Estimates, from a fitted model

ML-estimated C12 [GPa]
Cu1 F3 Rb1, 32.5
Li0.32Mg5.68, 21.9
Hf0.9Zr0.1, 73
Ag1 Si1, 65
YSn, 34.2
B12 Ti1, 126
Yb0.8Sr0.2, 14.0
TlKSe2, 14.6